N on O's site in TlHCO2 (Pnna) was studied in ML-r2SCAN with HSE06 band edges (remark: further charges may be stable), where its ε(0/1-) − Ev equals 1.8 eV.
Within ML-r2SCAN, orthorhombic O6OsPa2 (Immm) is found to have a CBM effective mass of 3 m_0.
Within ML-r2SCAN, the (011) surface of Cu(TaO3)2 (P21/c) (from the bulk band edges) is found to have an ionization potential of 7.0 eV.
Within ML-r2SCAN+rVV10 with HSE06 band edges, an As-on-Se antisite defect in monoclinic AsBaSe3 (P21/c) (remark: further charges may be stable) is found to have an ε(1+/0) − Ev of 0.8 eV.
tetragonal AlCo5Mg2 (I4/mmm) was studied in ML-r2SCAN, where its bare plasma frequency ωpl equals 4.8 eV.
Within ML-r2SCAN+rVV10, P-43m Cu3NbSe4(110) deposited on Fm-3m HfO2(110) (remark: this method failed a lab check) is found to have a W_sep of 0.9 J/m^2.
Within ML-r2SCAN, tetragonal LaMnOOs (P4/nmm) is found to have a predicted band gap of 0.0 eV.
a bilayer of Pt5N2Se4 was studied in ML-r2SCAN+rVV10 (remark: this method failed a lab check), where its work of separation W_sep equals 0.46 J/m^2.
tetragonal In3Mo2Pd (P4/mmm) was studied in ML-r2SCAN, where its bare plasma frequency ωpl equals 4.0 eV.
hexagonal AlCr4Nb5 (P-6m2) was studied in ML-r2SCAN, where its enthalpy of formation equals 0.1 eV/atom.
amorphous Si96La4 oxynitride with 45% N was studied in ML-r2SCAN+rVV10 (remark: a learned potential made the glass), where its formation energy E_f equals -2.0 eV/atom.
The (10-12) surface of Mg2SBr2 (P-3m1) was studied in ML-r2SCAN+rVV10, where its surface energy σ equals 0.4 J/m^2.
Within ML-r2SCAN, monoclinic Be12O25Sn5Sr3 (P21/m) (remark: without LO-TO splitting) is found to have a highest phonon wavenumber at q = 0 (without LO–TO splitting) of 998 cm⁻¹.
amorphous HfO2–La2O3–SiO2–PbO (40.5 mol% HfO2, 19 mol% La2O3, 25 mol% SiO2, 15.5 mol% PbO) was studied in ML-r2SCAN with HSE06's shift (remark: a learned potential made the glass; this method failed a lab check), where its predicted Tauc gap energy ET equals 4.3 eV.
Within ML-r2SCAN+rVV10, the (01-18) surface of RbSbTe2 (R-3m) is found to have an ionization potential of 4.3 eV.
hexagonal RhSiTa (P6mm) was studied in ML-r2SCAN, where its predicted band gap equals 0.0 eV.
Within ML-r2SCAN, amorphous SiO2 covered by Sr3Fe (remark: a learned potential made the glass; this method failed a lab check) is found to have an effective metal work function of 2.9 eV.
NiPt3Zn4 (Cmmm) was studied in ML-r2SCAN, where its B0 equals 189 GPa.
Within ML-r2SCAN+rVV10, orthorhombic Hf2O7PdZn (Cmcm) is found to have an enthalpy of formation of -2.5 eV/atom.
Fd-3m La2Sn2O7(100) on I-42d CuInSe2(103) was studied in ML-r2SCAN+rVV10 with HSE06 band edges, where its hole barrier from the film into the substrate equals -2.4 eV.
Within ML-r2SCAN, monoclinic Fe2NiRh3V2Zn2 (Pm) is found to have a modulus of elasticity in shear of 73 GPa.
orthorhombic Al2Hf8Sn2Ti2Zr (Amm2) was studied in ML-r2SCAN, where its bare plasma frequency ωpl equals 2.3 eV.
monoclinic ClPoSc (C2/m) was studied in ML-r2SCAN+rVV10, where its hole eff. mass equals 0.4 m_0.
Within ML-r2SCAN, a rhombohedral Cu5Sc(0001) slab (R32) is found to have a surface energy σ of 1.5 J/m^2.